Surrogate-model predictions

| Formula | Functional | Remark | W_sep [J m⁻²] |
|---|---|---|---|
| cubic GaSb(100) with a tetragonal TiAlN2(001) [rock salt (100)] overlayer | ML-predicted r2SCAN+rVV10 | this method failed a lab check: work of separation | 1.3 |
| Pc Ag2ZnSiS4(010) on P-3m1 MgAl2C2(10-11) | ML-predicted r2SCAN+rVV10 | - | 1 |
| P63/mmc Hf(0001) on Immm Nb3B4(001) | ML-predicted r2SCAN+rVV10 | - | 4.3 |
| P63/mmc La(0001) on P4/mmm MnPd(101) | ML-predicted r2SCAN+rVV10 | - | 2.8 |
| P42/mnm MnF2(100) on Fm-3m HoN(100) | ML-predicted r2SCAN+rVV10 | - | 0.8 |
| monoclinic Ga2Se3(010) with a ZrSi2-type HfGe2(021) overlayer | ML-predicted r2SCAN+rVV10 | this method failed a lab check: work of separation | 0.7 |
| Re(0001)/KMgF3(110) stack | ML-predicted r2SCAN+rVV10 | this method failed a lab check: a work of adhesion's change between two substrates | 0.6 |
| hexagonal YB2(10-11) with a B2 VTc(100) overlayer | ML-predicted r2SCAN+rVV10 | - | 4.4 |